Approximate values from a learned model for real and hypothetical materials (not calculations)

According to ML-DFT-r2SCAN, amorphous WO3-doped Ta2O5 (23 mol% WO3) (remark: a learned potential made the glass) has a static dielectric constant ε_0 of 18.4. According to ML-DFT-r2SCAN, amorphous In2O3-GeO2-Nb2O5-SnO2 (40.1 mol% In2O3, 8.8 mol% SnO2 and 5.8 mol% Nb2O5, balance GeO2) (remark: a learned potential made the glass) has a static dielectric constant ε_0 of 14.1.